ML-r²SCAN+U and HSE06 predicts that trigonal UNa2H6 in P-3, No. 147 has a high-frequency relative permittivity of 4.39.
ML-RPBE gives a (1 1 2) slab of orthorhombic TaCuAg2S4 in Immm, No. 71 an E_ads(O) from RPBE of 1.36 eV.
ML-r²SCAN+U gives monoclinic AlSc2CoO6 in P2_1/c, No. 14 an electron effective mass of 3.1 mₑ.
ML-HSE06 on a learned potential's paths gives Li vacancy (V_Li) diffusion in tetragonal Li3N3Cl2O6 in I-4, No. 82 (ion charge: 1, path: the easiest) a migration energy ΔE_m of 0.38 eV.
ML-DFT (r2SCAN) predicts that trigonal Zr13HfB2N9 in P-3, No. 147 has a r2SCAN plasma frequency of 2.77 eV.
ML-r²SCAN+rVV10 gives the F-43m TiPtGe(110)/I-42d CuGaTe2(110) interface (remark: this method failed a lab check) an ideal work of separation of 2.14 J/m^2.
ML-r²SCAN with HSE06's shift predicts that amorphous B41Si34Ta25 oxide (remark: a learned potential made the glass; this method failed a lab check) has an estimated optical band gap (Tauc) of 5.32 eV.
ML-r²SCAN with HSE06 band edges gives N on O's site in Ba2DySbO6 in C2/m (remark: further charges may be stable; 4f levels left out) a (0/-1) defect level above the top of the valence band of 2.23 eV.